Surrogate-model predictions

| formula | system | functional | remark | 0/-1 level relative to the VBM [eV] |
|---|---|---|---|---|
| α-quartz SiO2 | oxygen vacancy paired with interstitial hydrogen | estimated HSE06 | shallow levels aren't counted | 5.58 |